Surrogate-model predictions for real and hypothetical materials (not first-principles results)

Crystal; Symmetry; Theory; Result
AcBS3; Pna2_1; ML-r²SCAN; hole effective mass 2.73 m_e
Ca2GaO2(BiO3); Pbam; ML-r2SCAN+U; hole effective mass 1.69 m_e
potassium silver iridium chloride (KAg2IrCl6); R-3; ML-r2SCAN+rVV10; hole effective mass 4.1 m_e
gallium tin telluride (Ga8Sn3Te17); Pm; ML-HSE06 with spin-orbit coupling where it matters, averaged at 300 K, over all directions; avg. mh* at the HSE06 level 0.85 m_e
RbKFe2Br8; C2/m; ML-r2SCAN+U+rVV10; hole effective mass 3.9 m_e
barium manganese cerium oxide (Ba3Mn2CeO9); P6_3/mmc; ML-r2SCAN+U; hole effective mass 3.4 m_e
Ba2SmO3I; P4/nmm; ML-r²SCAN; hole effective mass 1.73 m_e
barium zirconium borate (BaZr(BO3)2); R-3; ML-r²SCAN; hole effective mass 2.34 m_e
Ag5Hg4P8Cl5; C2/m; ML-r²SCAN; hole effective mass 1.09 m_e
magnesium cadmium zinc selenide (Mg2CdZn2Se5); Cmc2_1; ML-r2SCAN+rVV10; hole effective mass 1.10 m_e
Mg2BeN2; I4/mmm; ML-r²SCAN; hole effective mass 1.04 m_e
cesium manganese silver chloride (CsMn8Ag14Cl31); P2_1/c; ML-r2SCAN+U+rVV10; hole effective mass 4.5 m_e
C9H10O4; P-1; ML-r²SCAN; hole effective mass 7.6 m_e
yttrium silver scandium selenide (YAg3Sc2Se6); C2/m; ML-r2SCAN+rVV10; hole effective mass 0.44 m_e
strontium aluminum nitride (Sr3Al2N4); C2/c; ML-r²SCAN; hole effective mass 1.39 m_e
Sr3CaMn3TiO12; P-1; ML-r2SCAN+U; hole effective mass 1.95 m_e
Ag2MnSnTe2Se2; C2; ML-r2SCAN+rVV10; hole effective mass 0.85 m_e
cubic antiperovskite lithium oxychloride; -; ML-r²SCAN; hole effective mass 1.92 m_e
Be3SeS2; Cc; ML-r²SCAN; hole effective mass 0.68 m_e
AgGaO2; P63/mmc; ML-r²SCAN; hole effective mass 1.73 m_e
SrSmAlO4; I4mm; ML-r2SCAN, averaged at 300 K, over all directions; average hole effective mass 1.63 m_e
Sc2CO5; P21/c; ML-r²SCAN; hole effective mass 3.9 m_e
Hf12H22Cl2NiN2O12; P-1; ML-r2SCAN+U+rVV10; hole effective mass 4.8 m_e
Mg3(SeO3)2I2; C2; ML-r²SCAN; hole effective mass 2.69 m_e
NiFeSi2O6; C2/c; ML-r2SCAN+U; hole effective mass 29.8 m_e
sodium copper aluminum telluride (NaCuAl2Te4); C2/m; ML-r²SCAN; hole effective mass 0.77 m_e
CaCuScTe2Se; Cmcm; ML-r2SCAN+rVV10; hole effective mass 0.45 m_e
strontium hydroxide (Sr(OH)2); P2_1/c; ML-r²SCAN; hole effective mass 5.1 m_e
Li2HgSnSeS3; Cm; ML-r2SCAN+rVV10, without spin-orbit coupling, averaged at 300 K, over all directions; average hole effective mass 0.98 m_e
MgFe2O2H6; P1; ML-r2SCAN+U; hole effective mass 10.6 m_e
SiMo2O8; C2/c; ML-r2SCAN, averaged at 300 K, over all directions; average hole effective mass 4.4 m_e
Rb2Na2SiO4; P42/nmc; ML-r²SCAN; hole effective mass 6.0 m_e